# Surrogate-model predictions for real and hypothetical materials

Calculations on GdLuAl3B3O12 [P-1] with ML-HSE06 hybrid DFT yield a predicted band-gap energy of 6.92 eV.

Calculations on Pr2SnS5 [No. 193] with ML-HSE06 hybrid DFT (remark: 4f levels left out) yield a predicted band-gap energy of 0.40 eV.

With ML-HSE06 hybrid DFT, we obtain for Ca3Zn2Sn2Sb2As4 [P212121] a predicted band-gap energy of 0.87 eV.

With ML-DD-r²SCANH with spin-orbit coupling, we obtain for Al2Ge3O9 [No. 2] a predicted band-gap energy of 6.37 eV.

With ML-HSE06 hybrid DFT, we obtain for VTiO2 [P-1] a predicted band-gap energy of 0.36 eV.

Calculations on CuIn2O4 [No. 33] with ML-HSE06 hybrid DFT yield a predicted band-gap energy of 2.65 eV.

With ML-HSE06 hybrid DFT, we obtain for CaB2H8 [No. 68] a predicted band-gap energy of 6.17 eV.

With ML-HSE06 hybrid DFT, we obtain for RaTeO4 [No. 60] a predicted band-gap energy of 4.04 eV.

Calculations on C13H11Cl3O5 [No. 4] with ML-HSE06 hybrid DFT yield a predicted band-gap energy of 4.41 eV.

With ML-HSE06 hybrid DFT, we obtain for Hf2Zr2Al3C6 [No. 194] a predicted band-gap energy of 0.00 eV.

With ML-HSE06 hybrid DFT, we obtain for C14H10Cl2Cu2N4 [No. 14] a predicted band-gap energy of 1.92 eV.

Calculations on Na3ScF6 [R3] with ML-DD-RSH-CAM with spin-orbit coupling yield a predicted band-gap energy of 11.26 eV.

Calculations on CaAlBO4 [No. 1] with ML-HSE06 hybrid DFT yield a predicted band-gap energy of 6.64 eV.

Calculations on AgCaP2S6 [P-31c] with ML-HSE06 hybrid DFT yield a predicted band-gap energy of 1.25 eV.

With ML-HSE06 hybrid DFT, we obtain for CeAg2O3 [No. 12] a predicted band-gap energy of 2.70 eV.

With ML-HSE06 hybrid DFT, we obtain for Sr3Zn7InTe10As9 [No. 20] a predicted band-gap energy of 1.11 eV.

Calculations on Ba2Mg3CoSb4O16 [R-3] with ML-HSE06 hybrid DFT yield a predicted band-gap energy of 3.53 eV.

With an ML model of an optimally tuned hybrid with spin-orbit coupling, we obtain for Sr3CaB2H2N4 [No. 4] a predicted band-gap energy of 4.58 eV.

With ML-HSE06 hybrid DFT, we obtain for Na2Ga7Si3BiTe19 [No. 25] a predicted band-gap energy of 1.05 eV.

Calculations on KU2P3O14 [No. 60] with ML-HSE06 hybrid DFT yield a predicted band-gap energy of 4.26 eV.

Calculations on CaSn3F12 [No. 4] with ML-HSE06 hybrid DFT yield a predicted band-gap energy of 4.86 eV.

Calculations on K2ThSi3O9 [No. 176] with ML-HSE06 hybrid DFT yield a predicted band-gap energy of 6.38 eV.

Calculations on Ag2MoPbO5 [P42/m] with ML-HSE06 hybrid DFT yield a predicted band-gap energy of 3.09 eV.

Calculations on Sr6Co2NiSe3 [No. 2] with ML-HSE06 hybrid DFT yield a predicted band-gap energy of 0.65 eV.